# Approximate values from a learned model for materials that may not exist (not first-principles results)

[ML-DFT (r2SCAN)] Mg5 O3 Se2 (P-42m), at 300 K: isotopically pure lattice thermal conductivity = 11.1 W/(m K)
[ML-DFT (r2SCAN)] Sr2Cu2HfS5 (C2/m), at 300 K: isotopically pure lattice thermal conductivity = 1.79 W/(m K)
[ML-r²SCAN+U] Cr1 Mg1 O3 (P-1), at 300 K: isotopically pure lattice thermal conductivity = 12.4 W/(m K)
[ML-DFT (r2SCAN)] Ba1 O4 Sm2 (Fd-3m): mean lattice thermal conductivity with one isotope of each element at 300 K by the Boltzmann equation in r2SCAN = 8.6 W/(m K)
[ML-r²SCAN+rVV10] Ga7Te2As3Se3 (C2221): mean lattice thermal conductivity with one isotope of each element at 300 K by the Boltzmann equation in r2SCAN = 8.1 W/(m K)
[ML-r²SCAN+rVV10] Al1 B1 Be1 S4 (I-4), at 300 K: isotopically pure lattice thermal conductivity = 31.3 W/(m K)
[ML-DFT (r2SCAN)] Ir1 Na2 O9 Si3 (P6₃/m), at 300 K: isotopically pure lattice thermal conductivity = 2.57 W/(m K)
[ML-DFT (r2SCAN)] Ag1 Cu1 O8 Se2 (P-1), at 300 K: isotopically pure lattice thermal conductivity = 2.72 W/(m K)
[ML-DFT (r2SCAN)] Ac1 Ga1 Hf2 O7 (P3₁21), temperature: 300: mean lattice thermal conductivity with one isotope of each element at 300 K by the Boltzmann equation in r2SCAN = 2.75 W/(m K)
[ML-DFT (r2SCAN)] Ho1 N3 W1 (C2/c), at 300 K: isotopically pure lattice thermal conductivity = 6.2 W/(m K)
[ML-DFT (r2SCAN)] RaZnOS (Cmcm), at 300 K: isotopically pure lattice thermal conductivity = 2.57 W/(m K)
[ML-DFT (r2SCAN)] InGaO3 (R3c), at 300 K: isotopically pure lattice thermal conductivity = 10.6 W/(m K)
[ML-r²SCAN+rVV10] Mg3 Sr5 Te8 (R-3m), at 300 K: isotopically pure lattice thermal conductivity = 1.86 W/(m K)
[ML-r²SCAN+rVV10] Cs1 Li1 Te1 (P4/nmm): mean lattice thermal conductivity with one isotope of each element at 300 K by the Boltzmann equation in r2SCAN = 1.68 W/(m K)
[ML-DFT (r2SCAN)] Mg2 O3 S1 Se1 (P2₁): mean lattice thermal conductivity with one isotope of each element at 300 K by the Boltzmann equation in r2SCAN = 5.7 W/(m K)
[ML-DFT (r2SCAN)] GaBO3 (C2/m): mean lattice thermal conductivity with one isotope of each element at 300 K by the Boltzmann equation in r2SCAN = 22.7 W/(m K)
[ML-r²SCAN+U] Ca1 Fe2 O12 Sb2 Sr3 (Pn-3), at 300 K: isotopically pure lattice thermal conductivity = 3.02 W/(m K)
[ML-r²SCAN+rVV10] Ba1 Pt2 Se3 (P-3m1): mean lattice thermal conductivity with one isotope of each element at 300 K by the Boltzmann equation in r2SCAN = 1.75 W/(m K)
[ML-DFT (r2SCAN)] Gd1 Na3 O8 P2 (P2₁/m), at 300 K: isotopically pure lattice thermal conductivity = 1.35 W/(m K)
[ML-r²SCAN+U] Ca6 Co1 O12 Pd2 (C2/m), at 300 K: isotopically pure lattice thermal conductivity = 5.2 W/(m K)
[ML-DFT (r2SCAN)] SrHf7MgO16 (P42/mnm), temperature: 300: mean lattice thermal conductivity with one isotope of each element at 300 K by the Boltzmann equation in r2SCAN = 4.7 W/(m K)
[ML-DFT (r2SCAN)] ruthenium ditelluride (Pa-3), at 300 K: isotopically pure lattice thermal conductivity = 19.5 W/(m K)
[ML-DFT (r2SCAN)] Cu2 S4 Sr1 Th1 (C2/m), temperature: 300: mean lattice thermal conductivity with one isotope of each element at 300 K by the Boltzmann equation in r2SCAN = 1.77 W/(m K)
[ML-r²SCAN+rVV10] Ra2 S1 Se1 (R-3m), temperature: 300: mean lattice thermal conductivity with one isotope of each element at 300 K by the Boltzmann equation in r2SCAN = 4.1 W/(m K)